Learned estimates of DFT results for possibly hypothetical materials (not simulated directly):

body-centered cubic Ta, dilute solid solution of scandium by ML-DFT-r2SCAN → heat of solution ΔH_sol from the pure element 0.85 eV